amorphous hafnium strontium oxide (Hf0.78Sr0.22O1.78) by ML-r²SCAN with HSE06's shift (remark: a learned potential made the glass; this method failed a lab check) → predicted Tauc gap 5.5 eV
amorphous tantalum calcium hafnium oxide (Ca/(Ta+Ca+Hf) = 0.14, Hf/(Ta+Ca+Hf) = 0.13) by ML-r²SCAN with HSE06's shift (remark: a learned potential made the glass; this method failed a lab check) → predicted Tauc gap 4.8 eV
amorphous Sb70Ge7As18Te5 by ML-r²SCAN with HSE06's shift (remark: a learned potential made the glass; this method failed a lab check) → predicted Tauc gap 0.3 eV
amorphous Se-Ge-As (35 at.% Ge and 26 at.% As, balance Se) by ML-r²SCAN with HSE06's shift (remark: a learned potential made the glass; this method failed a lab check) → predicted Tauc gap 0.9 eV
amorphous aluminum hafnium lanthanum oxide (Hf/(Al+Hf+La) = 0.31, La/(Al+Hf+La) = 0.09) by ML-r²SCAN with HSE06's shift (remark: a learned potential made the glass; this method failed a lab check) → predicted Tauc gap 5.9 eV
amorphous Zn70N16Si14 oxide by ML-r²SCAN with HSE06's shift (remark: a learned potential made the glass; this method failed a lab check) → predicted Tauc gap 3.3 eV
amorphous niobium silicon titanium oxide (Si/(Nb+Si+Ti) = 0.31, Ti/(Nb+Si+Ti) = 0.06) by ML-r²SCAN with HSE06's shift (remark: a learned potential made the glass; this method failed a lab check) → predicted Tauc gap 4.3 eV
amorphous Se-S-Sb (11 at.% S and 5 at.% Sb, balance Se) by ML-r²SCAN with HSE06's shift (remark: a learned potential made the glass; this method failed a lab check) → predicted Tauc gap 1.4 eV
amorphous Se-Te-Ge (27 at.% Te and 17 at.% Ge, balance Se) by ML-r²SCAN with HSE06's shift (remark: a learned potential made the glass; this method failed a lab check) → predicted Tauc gap 1.2 eV
amorphous ScSiZrON (28.4 at.% Sc, 7.8 at.% Si, 4.9 at.% Zr, 40.6 at.% O and 18.3 at.% N) by ML-r²SCAN with HSE06's shift (remark: a learned potential made the glass; this method failed a lab check) → predicted Tauc gap 3.9 eV
amorphous silicon phosphorus sodium lutetium oxide (P/(Si+P+Na+Lu) = 0.23, Na/(Si+P+Na+Lu) = 0.21, Lu/(Si+P+Na+Lu) = 0.08) by ML-r²SCAN with HSE06's shift (remark: a learned potential made the glass; this method failed a lab check) → predicted Tauc gap 6.8 eV
amorphous indium tin germanium oxide (Sn/(In+Sn+Ge) = 0.31, Ge/(In+Sn+Ge) = 0.21) by ML-r²SCAN with HSE06's shift (remark: a learned potential made the glass; this method failed a lab check) → predicted Tauc gap 2.4 eV
amorphous tantalum silicon gallium oxide (Si/(Ta+Si+Ga) = 0.26, Ga/(Ta+Si+Ga) = 0.05) by ML-r²SCAN with HSE06's shift (remark: a learned potential made the glass; this method failed a lab check) → predicted Tauc gap 4.9 eV
amorphous BSiON (26.8 at.% B, 13.8 at.% Si, 42.8 at.% O and 16.6 at.% N) by ML-r²SCAN with HSE06's shift (remark: a learned potential made the glass; this method failed a lab check) → predicted Tauc gap 5.4 eV
amorphous silicon hafnium calcium oxide (Hf/(Si+Hf+Ca) = 0.34, Ca/(Si+Hf+Ca) = 0.12) by ML-r²SCAN with HSE06's shift (remark: a learned potential made the glass; this method failed a lab check) → predicted Tauc gap 6.2 eV
amorphous SiBAlON (24.2 at.% Si, 14.5 at.% B, 3.8 at.% Al, 20.7 at.% O and 36.8 at.% N) by ML-r²SCAN with HSE06's shift (remark: a learned potential made the glass; this method failed a lab check) → predicted Tauc gap 4.8 eV
amorphous Sc53B47 oxide by ML-r²SCAN with HSE06's shift (remark: a learned potential made the glass; this method failed a lab check) → predicted Tauc gap 5.9 eV
amorphous SiBON (30 at.% Si, 10.5 at.% B, 26.8 at.% O and 32.7 at.% N) by ML-r²SCAN with HSE06's shift (remark: a learned potential made the glass; this method failed a lab check) → predicted Tauc gap 4.9 eV
amorphous Si55Al25Ta20 oxide by ML-r²SCAN with HSE06's shift (remark: a learned potential made the glass; this method failed a lab check) → predicted Tauc gap 5.2 eV
amorphous silicon hafnium gallium zirconium oxide (Hf/(Si+Hf+Ga+Zr) = 0.14, Ga/(Si+Hf+Ga+Zr) = 0.09, Zr/(Si+Hf+Ga+Zr) = 0.06) by ML-r²SCAN with HSE06's shift (remark: a learned potential made the glass; this method failed a lab check) → predicted Tauc gap 6.0 eV
amorphous La56Ti35Zr9 oxide by ML-r²SCAN with HSE06's shift (remark: a learned potential made the glass; this method failed a lab check) → predicted Tauc gap 4.7 eV
amorphous silicon aluminum boron oxide (Al/(Si+Al+B) = 0.41, B/(Si+Al+B) = 0.05) by ML-r²SCAN with HSE06's shift (remark: a learned potential made the glass; this method failed a lab check) → predicted Tauc gap 6.5 eV
amorphous Si64Zr20Sr16 oxide by ML-r²SCAN with HSE06's shift (remark: a learned potential made the glass; this method failed a lab check) → predicted Tauc gap 5.9 eV
amorphous niobium silicon tungsten oxide (Si/(Nb+Si+W) = 0.29, W/(Nb+Si+W) = 0.19) by ML-r²SCAN with HSE06's shift (remark: a learned potential made the glass; this method failed a lab check) → predicted Tauc gap 4.2 eV
amorphous Se-Ta-As (37 at.% Ta and 20 at.% As, balance Se) by ML-r²SCAN with HSE06's shift (remark: a learned potential made the glass; this method failed a lab check) → predicted Tauc gap 2.0 eV
amorphous Si70Hf20Co10 oxynitride with 43% N by ML-r²SCAN with HSE06's shift (remark: a learned potential made the glass; this method failed a lab check) → predicted Tauc gap 4.0 eV
amorphous Ge3As89Se8 by ML-r²SCAN with HSE06's shift (remark: a learned potential made the glass; this method failed a lab check) → predicted Tauc gap 0.9 eV
amorphous hafnium tungsten oxide (W/(Hf+W) = 0.34) by ML-r²SCAN with HSE06's shift (remark: a learned potential made the glass; this method failed a lab check) → predicted Tauc gap 4.1 eV
amorphous magnesium indium oxide (In/(Mg+In) = 0.43) by ML-r²SCAN with HSE06's shift (remark: a learned potential made the glass; this method failed a lab check) → predicted Tauc gap 2.8 eV
amorphous SiZrON (30.2 at.% Si, 7.5 at.% Zr, 36.1 at.% O and 26.2 at.% N) by ML-r²SCAN with HSE06's shift (remark: a learned potential made the glass; this method failed a lab check) → predicted Tauc gap 3.9 eV
amorphous S-Ge-Se (31 at.% Ge and 17 at.% Se, balance S) by ML-r²SCAN with HSE06's shift (remark: a learned potential made the glass; this method failed a lab check) → predicted Tauc gap 2.1 eV
amorphous Hf-doped SiO2 (6 cation % Hf) by ML-r²SCAN with HSE06's shift (remark: a learned potential made the glass; this method failed a lab check) → predicted Tauc gap 7.0 eV